Machine-learning estimates, not calculations

silicon carbide (SiC) in P6₃mc, diffusion of interstitial Ti, 4H, q = +4 by ML-estimated r²SCAN → migration barrier 2.5 eV
ZrO2 in P21/c, vanadium migration by the interstitial mechanism, monoclinic, charge +4 by ML-r²SCAN → migration barrier 2.21 eV